Surrogate-model predictions:

ML-HSE06 run on ZnBeSe2 (space group I-42d), Fe replacing Zn (remark: further charges may be stable) finished: transition level above valence band (0/-1) = 2.63 eV